Machine-learning estimates, not calculations

When In on Ga's site next to interstitial N in beta-Ga2O3 (C2/m) is calculated with ML-estimated HSE06 hybrid DFT, the binding energy (positive if they attract) (between neutral defects) is -0.07 eV. We ran ML-predicted HSE06 hybrid DFT on the (Mnᵢ–F_C) defect complex in 4H-silicon carbide (P6₃mc) (remark: shallow levels aren't counted) and found that its transition level above valence band (+2/+1) is 1.49 eV. We ran ML-HSE06 hybrid DFT on the (Naᵢ–Sc_Zn) defect complex in cubic zinc sulphide (remark: shallow levels aren't counted) and found that its transition level above valence band (+2/0) is 2.62 eV. We ran ML-predicted HSE06 hybrid DFT on Sr on Hf's site next to Zn on Si's site in HfSiO4 (I41/amd) and found that its binding energy (positive if they attract) (Fermi level at mid-gap) is -1.47 eV. We ran ML-HSE06 hybrid DFT on a vacancy of Zr next to interstitial Co in ZrSiO4 (I41/amd) and found that its binding energy (positive if they attract) (Fermi level at the valence band's top) is 1.61 eV. We ran ML-estimated HSE06 hybrid DFT on Be on Zr's site next to Ta on Hf's site in HfZrO4 (Pc) (an ordered alloy) and found that its binding energy (positive if they attract) (Fermi level at mid-gap) is 0.63 eV. We ran ML-estimated HSE06 hybrid DFT on the (F_O–Ag_Si) defect complex in alpha-quartz silicon dioxide (P3₂21) and found that its binding energy (positive if they attract) (Ag_Si(-1) + F_O(+1) → Ag_Si–F_O(0)) is 3.14 eV. We ran ML-r2SCAN meta-GGA on S migration by the interstitial mechanism in AlAs (F-43m) (zinc-blende, charge -2) and found that its migration barrier is 1.41 eV. When the (Sr_In–Ca_Zn) defect complex in IGZO (P2/m) (an ordered alloy) is calculated with surrogate HSE06 hybrid DFT, the binding energy (positive if they attract) (Ca_Zn(0) + Sr_In(0) → Ca_Zn–Sr_In(0)) is 0.03 eV. When Y on Al's site next to interstitial Fe in wurtzite AlN (P63mc) is calculated with estimated HSE06 hybrid DFT, the binding energy (positive if they attract) (Y_Al(0) + Fe_i(0) → Y_Al–Fe_i(0)) is 0.39 eV. We ran ML-HSE06 hybrid DFT on interstitial Lu diffusion in yttrium trifluoride (Pnma) (orthorhombic, +3 charge state) and found that its migration barrier is 2.13 eV. When Ti migration by the vacancy mechanism in ZnO (P63mc) (wurtzite, on Zn's site, paired with a vacancy of Zn, charge 0) is calculated with ML-estimated HSE06 hybrid DFT, the migration barrier is 1.53 eV. When Be on Mo's site next to interstitial N in 2H-MoS2 (P63/mmc) is calculated with surrogate HSE06 hybrid DFT, the binding energy (positive if they attract) (between neutral defects) is 2.12 eV. When Li migration by the vacancy mechanism in La2O3 (P-3m1) (hexagonal, on La's site, paired with a vacancy of La, charge -5) is calculated with ML-r2SCAN meta-GGA, the migration barrier is 1.27 eV. We ran ML-estimated HSE06 hybrid DFT on the (Hf_Zr–Ca_Zr) defect complex in m-zirconium dioxide and found that its binding energy (positive if they attract) (Ca_Zr(-2) + Hf_Zr(0) → Ca_Zr–Hf_Zr(-2)) is 0.02 eV. When the (Sn_Hf–Fe_Hf) defect complex in monoclinic hafnia is calculated with surrogate HSE06 hybrid DFT, the binding energy (positive if they attract) (Fermi level at the host's own trapped hole's level) is -0.03 eV. When the Au–vacancy pair moving on the Rh sublattice in rhodium metal (Fm3̄m) (fcc) is calculated with ML-r2SCAN meta-GGA, the migration barrier is 1.82 eV. We ran estimated HSE06 hybrid DFT on the (Feᵢ–Si_O) defect complex in α-aluminum oxide (R3̄c) (remark: shallow levels aren't counted) and found that its transition level above valence band (+6/+4) is 1.43 eV. We ran surrogate HSE06 hybrid DFT on the (Crᵢ–Zn_In) defect complex in c-indium(III) oxide and found that its binding energy (positive if they attract) (Fermi level at the conduction band's bottom) is 1.06 eV. We ran ML-r2SCAN meta-GGA on Co migration by the interstitial mechanism in SiGe (F-43m) (ordered zinc-blende, charge 0) and found that its migration barrier is 0.39 eV. When the Mn–vacancy pair moving on the Ga sublattice in gallium antimonide (F4̄3m) (zinc-blende, neutral) is calculated with ML-predicted r2SCAN meta-GGA, the migration barrier is 1.4 eV. When Pt migration by the interstitial mechanism in Sc2O3 (Ia-3) (bixbyite, charge +1) is calculated with ML-r2SCAN meta-GGA, the migration barrier is 1.46 eV. When the (Oᵢ–Niᵢ) defect complex in cubic gallium(III) arsenide is calculated with estimated HSE06 hybrid DFT (remark: shallow levels aren't counted), the transition level above valence band (+1/0) is 0.19 eV. We ran estimated r2SCAN meta-GGA on interstitial N diffusion in gallium(III) phosphide (F4̄3m) (zinc-blende, -1 charge state) and found that its migration barrier is 1.42 eV. When the (Mn_Ga–Hf_Ga) defect complex in hexagonal gallium(III) nitride is calculated with surrogate HSE06 hybrid DFT (remark: shallow levels aren't counted), the transition level above valence band (+1/0) is 1.2 eV. When the (Mg_Ge–In_Ge) defect complex in α-quartz germania is calculated with surrogate HSE06 hybrid DFT, the binding energy (positive if they attract) (between neutral defects) is 1.61 eV. When Pt migration by the interstitial mechanism in YOF (R-3m) (rhombohedral, charge 0) is calculated with ML-estimated HSE06 hybrid DFT, the migration barrier is 1.44 eV. When the (Si_Zn–Cl_Se) defect complex in zinc-blende ZnSe (F4̄3m) is calculated with surrogate HSE06 hybrid DFT (remark: shallow levels aren't counted), the transition level above valence band (+3/+1) is 1.21 eV. When the (Si_O–In_Ce) defect complex in ceria (cerium dioxide) (Fm3̄m) is calculated with ML-predicted HSE06 hybrid DFT, the binding energy (positive if they attract) (In_Ce(-1) + Si_O(+4) → In_Ce–Si_O(+3)) is 2.04 eV. We ran estimated HSE06 hybrid DFT on Au on Si's site next to interstitial Be in diamond cubic Si (Fd-3m) (remark: shallow levels aren't counted) and found that its transition level above valence band (+1/0) is 0.48 eV. When Mn migration by the vacancy mechanism in C (Fd-3m) (diamond-cubic, on C's site, paired with a vacancy of C, charge -1) is calculated with estimated r2SCAN meta-GGA, the migration barrier is 7.14 eV. When the (Nᵢ–Sc_Mg) defect complex in rock-salt magnesia is calculated with ML-estimated HSE06 hybrid DFT, the binding energy (positive if they attract) (Sc_Mg(+1) + N_i(+2) → Sc_Mg–N_i(+3)) is -0.93 eV.